Estimates for ideal, clean interfaces

formula & functional & remark & work of separation [J/m²] \\
\hline
I$\bar{4}$2m V$_3$S(110) with a Pm$\bar{3}$m CoAl(110) overlayer & ML-estimated r²SCAN+rVV10 & - & 3.27 \\
Pd(001)–SnO2-terminated cubic perovskite-type BaSnO$_3$(001) interface & ML-estimated r²SCAN+rVV10 & this method failed a lab check: a work of adhesion's change between two substrates & 1.88 \\
C2/m BaBiO$_3$(111) with a Pm$\bar{3}$m CsBr(110) overlayer & ML-estimated r²SCAN+rVV10 & - & 0.54 \\
Pm$\bar{3}$m ScAl$_3$(111) with a Pm$\bar{3}$m LaCd(110) overlayer & ML-estimated r²SCAN+rVV10 & - & 1.95 \\
Pm$\bar{3}$m TiTc(111) with a P6$_3$/mmc Zr$_2$InN(0001) overlayer & ML-estimated r²SCAN+rVV10 & - & 4.3 \\
C2/m Ga$_2$O$_3$(100) with a R$\bar{3}$ CaPtF$_6$(01$\bar{1}$2) overlayer & ML-estimated r²SCAN+rVV10 & - & 0.32 \\
C2/m NbSb$_2$(10$\bar{1}$) with a P6$_3$/mmc Be(10$\bar{1}$0) overlayer & ML-estimated r²SCAN+rVV10 & - & 1.35 \\
R$\bar{3}$m KPrO$_2$(10$\bar{1}$4) with an I4$_1$/a CaMoO$_4$(001) overlayer & ML-estimated r²SCAN+rVV10 & - & 0.85 \\
Pnma BaCO$_3$(101) with a Cmcm YGe(001) overlayer & ML-estimated r²SCAN+rVV10 & this method failed a lab check: work of separation & 0.91 \\
Fm$\bar{3}$m GeTe(100) with a P6$_3$/mmc C(0001) overlayer & ML-estimated r²SCAN+rVV10 & this method failed a lab check: work of separation & 0.3 \\
I$\bar{4}$2d CaGeN$_2$(110) with an I4/mmm Pt$_2$Si(101) overlayer & ML-estimated r²SCAN+rVV10 & this method failed a lab check: work of separation & 1.97 \\
Pnma YScO$_3$(110) with a C2/m TaTe$_2$(20$\bar{1}$) overlayer & ML-estimated r²SCAN+rVV10 & this method failed a lab check: work of separation & 0.46 \\
P$\bar{6}$2m NaO(10$\bar{1}$0) with an I4/mmm In(101) overlayer & ML-estimated r²SCAN+rVV10 & this method failed a lab check: work of separation & 0.84 \\
Cmcm Pd$_3$S(001) with a Pnma IrSi(011) overlayer & ML-estimated r²SCAN+rVV10 & - & 2.68 \\
Fm$\bar{3}$m NaCl(100) with a Pm$\bar{3}$m YZn(100) overlayer & ML-estimated r²SCAN+rVV10 & this method failed a lab check: work of separation & 0.4 \\
Fm$\bar{3}$m Pd(110) with a P4/mbm Ta$_3$B$_2$(110) overlayer & ML-estimated r²SCAN+rVV10 & - & 5.17 \\